Estimates from a network trained on simulations for known or invented materials.

According to ML-r2SCAN meta-GGA, K₂Hf₃Os₃Br₇O₆ (C2/c) has a cohesive energy with spin-orbit coupling of 5.18 eV/atom.
According to ML-r²SCAN+rVV10, PtW₂Se₆ (P-31m) has a cohesive energy with spin-orbit coupling of 4.62 eV/atom.
At the ML-r2SCAN meta-GGA level, Sc₃Zn₂Sn₂SbAs (I-42m) shows a cohesive energy with spin-orbit coupling of 3.60 eV/atom.
At the ML-r2SCAN meta-GGA level, Y₅Sn₃As (P6₃/mcm) shows a cohesive energy with spin-orbit coupling of 4.69 eV/atom.
At the ML-r2SCAN meta-GGA level, KAg₃Se₂ (C2/m) shows a cohesive energy with spin-orbit coupling of 2.89 eV/atom.
According to ML-r²SCAN+rVV10, Ge₄BiSe₂Te (P2/m) has a cohesive energy with spin-orbit coupling of 3.15 eV/atom.
At the ML-r2SCAN meta-GGA level, Mg₂AgTaO₆ (Fm-3m) shows a cohesive energy with spin-orbit coupling of 5.24 eV/atom.
At the ML-r²SCAN+rVV10 level, Sc₆Sn₂BiTe₃ (C2/m) shows a cohesive energy with spin-orbit coupling of 4.45 eV/atom.
According to ML-r²SCAN+rVV10, SiTe2S6 (C2/m) has a cohesive energy with spin-orbit coupling of 3.22 eV/atom.
According to ML-r2SCAN meta-GGA, Th₄PtMg (F-43m) has a cohesive energy with spin-orbit coupling of 5.21 eV/atom.
According to ML-r2SCAN meta-GGA, Hf₂ZrTiSi₂ (Cmmm) has a cohesive energy with spin-orbit coupling of 6.05 eV/atom.
At the ML-r2SCAN meta-GGA level, Pd₆AuZn (P4/mmm) shows a cohesive energy with spin-orbit coupling of 3.93 eV/atom.